Estimated by a model fitted to DFT

[surrogate r²SCAN+rVV10] Im-3m Li(110) on P4/mmm MnIr(112): ideal work of separation = 2.7 J/m2
[surrogate r²SCAN+rVV10] Ca3SiO(110)/BaPdS2(010): ideal work of separation = 1.5 J/m2
[surrogate r²SCAN+rVV10] rhombohedral GeTe(11-20)/AgGaSe2(101): ideal work of separation = 0.4 J/m2
[surrogate r²SCAN+rVV10] Pm-3m BaMoO3(110) on R-3m Ba3V2O8(01-12) (remark: this method failed a lab check: work of separation): ideal work of separation = 1.3 J/m2
[surrogate r²SCAN+rVV10] Zr3Te(100)/RuO2(101): ideal work of separation = 4.4 J/m2
[surrogate r²SCAN+rVV10] Al(110)/Ac(100): ideal work of separation = 2.1 J/m2
[surrogate r²SCAN+rVV10] I41md NbP(001) on Immm V3B4(110): ideal work of separation = 4.6 J/m2
[surrogate r²SCAN+rVV10] In(101)/BiO2(100) (remark: this method failed a lab check: work of separation): ideal work of separation = 1.9 J/m2
[surrogate r²SCAN+rVV10] MoSi2(110)/AgAuF4(112) (remark: this method failed a lab check: work of separation): ideal work of separation = 2.4 J/m2
[surrogate r²SCAN+rVV10] Nb2Se(001)/TiSe(10-10): ideal work of separation = 1 J/m2
[surrogate r²SCAN+rVV10] Sc2O2S(0001)/Cu2O(111): ideal work of separation = 1.1 J/m2
[surrogate r²SCAN+rVV10] Pm-3n Nb3Au(111) on Fm-3m Rb2TeCl6(111) (remark: this method failed a lab check: work of separation): ideal work of separation = 1.7 J/m2
[surrogate r²SCAN+rVV10] NdTe(100)/LaSn3(100): ideal work of separation = 1.2 J/m2
[surrogate r²SCAN+rVV10] Rb2O(100)/CaSc2O4(001): ideal work of separation = 0.5 J/m2
[surrogate r²SCAN+rVV10] CuZn(110) on ZrC(110) (rock salt structure) (remark: this method has passed no lab check, and failed one on pairs that react): ideal work of separation = 3.3 J/m2
[surrogate r²SCAN+rVV10] Ge2As2Te5(0001)/Pd3P2S8(0001): ideal work of separation = 0.2 J/m2
[surrogate r²SCAN+rVV10] Pm-3m TiTc(110) on P42/mnm MgF2(110) (remark: this method failed a lab check: work of separation): ideal work of separation = 0.8 J/m2
[surrogate r²SCAN+rVV10] Immm Na2PtO2(001) on F-43m YNiBi(100): ideal work of separation = 1.2 J/m2
[surrogate r²SCAN+rVV10] YAg(111)/CuTe(001): ideal work of separation = 1.5 J/m2
[surrogate r²SCAN+rVV10] HoAs(100)/Mo3Te4(11-20): ideal work of separation = 0.6 J/m2
[surrogate r²SCAN+rVV10] Cu2ZnGeSe4(001)/SiS2(010): ideal work of separation = 0.4 J/m2
[surrogate r²SCAN+rVV10] HfTe3(001)/Fe3Si(100): ideal work of separation = 2.2 J/m2
[surrogate r²SCAN+rVV10] DyH2(111)/Ge2As2Te5(0001) (remark: this method failed a lab check: work of separation): ideal work of separation = 1 J/m2
[surrogate r²SCAN+rVV10] IrSi(101)/Rb2Se(110) (remark: this method failed a lab check: work of separation): ideal work of separation = 0.9 J/m2